Values estimated by a neural network for real and hypothetical materials:

Within ML-r2SCAN with hybrid band edges, amorphous Sr0.9Hf0.1O1.1 on GaN (remark: a learned potential made the glass; this method failed a lab check) is found to have an electron injection barrier of 1.20 eV.
an amorphous Zr₀.₇La₀.₃O₁.₈₅/Ge stack was studied in ML-r2SCAN with hybrid band edges (remark: a learned potential made the glass; this method failed a lab check), where its electron injection barrier equals 2.43 eV.
an amorphous Ti₀.₆Y₀.₄O₁.₈/InGaP₂ stack was studied in ML-r2SCAN with hybrid band edges (remark: a learned potential made the glass; this method failed a lab check), where its electron injection barrier equals 1.05 eV.
Within ML-r2SCAN with hybrid band edges, an amorphous Ti₀.₈Ga₀.₂O₁.₉/single-layer WSe₂ stack (remark: a learned potential made the glass; this method failed a lab check) is found to have an electron injection barrier of -0.20 eV.
Within ML-r2SCAN with hybrid band edges, an amorphous Zn₀.₆Hf₀.₄O₁.₄/GaAs stack (remark: a learned potential made the glass; this method failed a lab check) is found to have an electron injection barrier of 0.80 eV.
an amorphous Sc₀.₆B₀.₄O₁.₅/SiGe stack was studied in ML-r2SCAN with hybrid band edges (remark: a learned potential made the glass; this method failed a lab check), where its electron injection barrier equals 2.50 eV.
an amorphous Si₀.₆Hf₀.₄O₂/4H-SiC stack was studied in ML-r2SCAN with hybrid band edges (remark: a learned potential made the glass; this method failed a lab check), where its electron injection barrier equals 2.00 eV.
an amorphous Sc₀.₈Zr₀.₂O₁.₆/4H-SiC stack was studied in ML-r2SCAN with hybrid band edges (remark: a learned potential made the glass; this method failed a lab check), where its electron injection barrier equals 0.50 eV.
amorphous Sc0.5B0.5O0.91N0.39 on monolayer WSe2 was studied in ML-r2SCAN with hybrid band edges (remark: a learned potential made the glass; this method failed a lab check), where its electron injection barrier equals 1.76 eV.
Within ML-r2SCAN with hybrid band edges, an amorphous Tm₀.₇Hf₀.₃O₁.₆₅/4H-SiC stack (remark: a learned potential made the glass; this method failed a lab check; 4f levels left out) is found to have an electron injection barrier of 0.31 eV.
Within ML-r2SCAN with hybrid band edges, an amorphous Zr₀.₈Si₀.₂O₂/InGaAs₂ stack (remark: a learned potential made the glass; this method failed a lab check) is found to have an electron injection barrier of 2.66 eV.
Within ML-r2SCAN with hybrid band edges, amorphous Nb0.8Y0.2O2.3 on Si (remark: a learned potential made the glass; this method failed a lab check) is found to have an electron injection barrier of 0.33 eV.
an amorphous BScO₃/GaAs stack was studied in ML-r2SCAN with hybrid band edges (remark: a learned potential made the glass; this method failed a lab check), where its electron injection barrier equals 2.75 eV.
an amorphous B₀.₇Sc₀.₃O₀.₉₁N₀.₃₉/SiGe stack was studied in ML-r2SCAN with hybrid band edges (remark: a learned potential made the glass; this method failed a lab check), where its electron injection barrier equals 2.74 eV.
Within ML-r2SCAN with hybrid band edges, an amorphous Sc₀.₉Ta₀.₁O₀.₉₇N₀.₄₂/GaN stack (remark: a learned potential made the glass; this method failed a lab check) is found to have an electron injection barrier of 1.05 eV.
Within ML-r2SCAN with hybrid band edges, an amorphous Be₀.₈Ga₀.₂O₁.₁/single-layer WSe₂ stack (remark: a learned potential made the glass; this method failed a lab check) is found to have an electron injection barrier of 1.80 eV.